ML estimates (not calculations)

Calculations on LiSr2AlMg2H2 [P-4m2] with ML-HSE06 hybrid DFT yield an estimated band gap of 0.00 eV. With ML-r2SCAN meta-GGA, we obtain for Fr2 O7 Sr1 Ta2 [I4/mmm] an effective mass of holes of 3.4 mₑ. Calculations on Al1 Zn3 Zr2 [P6_3/mmc] with ML-r2SCAN meta-GGA yield an elastic shear modulus of 78 GPa. Calculations on Ru in the Ti matrix (T = 600 K) with ML-r2SCAN meta-GGA yield a free energy of grain boundary segregation of -0.54 eV. Calculations on an InAs0.625P0.375/AlAs heterostructure on a (001) GaAs substrate with ML-HSE06 + SOC (remark: this method failed a lab check) yield an Ec(AlAs) - Ec(InAs0.625P0.375) of 0.59 eV. Calculations on Ca1 Er2 Fe1 Pd1 [I-4m2] with ML-HSE06 hybrid DFT (remark: 4f levels left out) yield an estimated band gap of 0.00 eV. With ML-r2SCAN meta-GGA, we obtain for Ti47Al27B26 metallic glass (remark: a learned potential made the glass; the modulus is about 15% above a fully relaxed glass's) a Young's modulus of 159 GPa. Calculations on In0.5Al0.5As0.625P0.375/AlAs0.5625Sb0.4375 on InP(001) with ML-HSE06 + SOC (remark: this method failed a lab check) yield an Ec(AlAs0.5625Sb0.4375) - Ec(In0.5Al0.5As0.625P0.375) of 0.19 eV. With ML-r2SCAN+rVV10, we obtain for monolayer ZrS2 on Ir(100) an unrelaxed work of separation W_sep of 2.34 J/m². Calculations on a dilute Mg impurity in Al (aluminum) [Fm-3m] with ML-r2SCAN meta-GGA yield a ΔH_sol (elemental solute reference) of 0.29 eV. With ML-r2SCAN+rVV10 with HSE06 band edges, we obtain for the VP(10-10) [P6_3/mmc]/CaHBr(001) [P4/nmm] contact (remark: this method failed a lab check) a Schottky barrier to the conduction band of 2.51 eV. With an ML model of a learned potential, we obtain for amorphous Si68Al32 oxynitride with 20% N a specific mass of 2.58 g/cm^3.